ML-r2SCAN+rVV10 with HSE06 band edges predicts that P63mc ZnO(11-20) on Fm-3m SrSe(100) has a valence band offset (ZnO relative to SrSe) of -1.23 eV.
ML-r2SCAN+rVV10 with HSE06 band edges predicts that the cubic strontium fluoride (111)/LuCuS2(001) (Pnma) interface has a valence band offset (SrF2 relative to LuCuS2) of -4.48 eV.
ML-r2SCAN+rVV10 with HSE06 band edges predicts that the orthorhombic Sr2GeSe4(010)/tetragonal calcium molybdate (001) interface has a valence band offset (Sr2GeSe4 relative to CaMoO4) of 3.23 eV.
ML-r2SCAN+rVV10 with HSE06 band edges predicts that the tetragonal Si3Ge(210) [diamond structure (310)]/orthorhombic Cd2GeAs4(100) interface has a valence band offset (Si3Ge relative to Cd2GeAs4) of -0.02 eV.
ML-r2SCAN+rVV10 with HSE06 band edges predicts that P-4m2 AlInAs2(100) [zincblende (110)] on P4/nmm ThOSe(001) has a valence band offset (AlInAs2 relative to ThOSe) of 1.00 eV.
ML-r2SCAN+rVV10 with HSE06 band edges gives F-43m TaRuSb(110) on Pnma SrCaSn(100) a valence band offset (TaRuSb relative to SrCaSn) of -0.13 eV.
ML-r2SCAN+rVV10 with HSE06 band edges predicts that the monoclinic arsenic telluride (100)/cubic lead titanate (110) interface has a valence band offset (As2Te3 relative to PbTiO3) of 1.21 eV.
ML-r2SCAN+rVV10 with HSE06 band edges gives the orthorhombic barium indate (100)/tetragonal silver indium sulfide (101) interface a valence band offset (Ba2In2O5 relative to AgInS2) of 0.03 eV.
ML-r2SCAN+rVV10 with HSE06 band edges predicts that the tetragonal magnesium fluoride (100)/cubic gallium arsenide (110) interface has a valence band offset (MgF2 relative to GaAs) of -6.65 eV.
ML-r2SCAN+rVV10 with HSE06 band edges gives the triclinic HZO(110) [baddeleyite (110)]/cubic titanium nickel tin (110) interface a valence band offset (HfZrO4 relative to TiNiSn) of -3.69 eV.
ML-r2SCAN+rVV10 with HSE06 band edges gives the rhombohedral Bi4Te3(10-14)/monoclinic zinc tungstate (010) interface a valence band offset (Bi4Te3 relative to ZnWO4) of 3.47 eV.
ML-r2SCAN+rVV10 with HSE06 band edges predicts that the rhombohedral Bi4Te3(10-11)/tetragonal cadmium tin arsenide (100) interface has a valence band offset (Bi4Te3 relative to CdSnAs2) of 0.30 eV.
ML-r2SCAN+rVV10 with HSE06 band edges predicts that P-3m1 Ba5Nb4O15(0001) on Pm-3m SrZrO3(110) has a valence band offset (Ba5Nb4O15 relative to SrZrO3) of -0.27 eV.
ML-r2SCAN+rVV10 with HSE06 band edges gives the cubic potassium magnesium fluoride (110)/tetragonal cadmium tin phosphide (110) interface a valence band offset (KMgF3 relative to CdSnP2) of -5.78 eV.
ML-r2SCAN+rVV10 with HSE06 band edges gives the hexagonal sodium antimonide (0001)/trigonal BaMg2Bi2(0001) interface a valence band offset (Na3Sb relative to BaMg2Bi2) of -0.68 eV.
ML-r2SCAN+rVV10 with HSE06 band edges predicts that the orthorhombic SrCaSi(100)/cubic silicon(111) interface, coincidence cell 4 has a valence band offset (SrCaSi relative to Si) of 0.23 eV.
ML-r2SCAN+rVV10 with HSE06 band edges predicts that the cubic TiPtGe(100)/cubic aluminum phosphide (100) interface has a valence band offset (TiPtGe relative to AlP) of 1.08 eV.
ML-r2SCAN+rVV10 with HSE06 band edges predicts that the hexagonal gallium nitride (11-20)/orthorhombic strontium bismuth tantalate (100) interface has a valence band offset (GaN relative to SrBi2Ta2O9) of 0.99 eV.
ML-r2SCAN+rVV10 with HSE06 band edges gives the rhombohedral MgPSe3(0001)/cubic barium fluoride (111) interface a valence band offset (MgPSe3 relative to BaF2) of 2.40 eV.
ML-r2SCAN+rVV10 with HSE06 band edges predicts that the orthorhombic aluminum tantalate (010)/cubic germanium(100) interface has a valence band offset (AlTaO4 relative to Ge) of -4.02 eV.
ML-r2SCAN+rVV10 with HSE06 band edges gives the monoclinic Sb2AsS2(20-1)/cubic sodium bromide (100) interface a valence band offset (Sb2AsS2 relative to NaBr) of 2.48 eV.
ML-r2SCAN+rVV10 with HSE06 band edges predicts that the cubic aluminum arsenide (110)/rhombohedral GST124(0001) interface has a valence band offset (AlAs relative to GeSb2Te4) of -0.62 eV.
ML-r2SCAN+rVV10 with HSE06 band edges predicts that the trigonal cadmium metaarsenate (10-11)/orthorhombic lead zirconate (011) interface has a valence band offset (CdAs2O6 relative to PbZrO3) of -1.82 eV.
ML-r2SCAN+rVV10 with HSE06 band edges gives F-43m TaRuSb(110) on C2/m Ga2O3(100) a valence band offset (TaRuSb relative to Ga2O3) of 3.47 eV.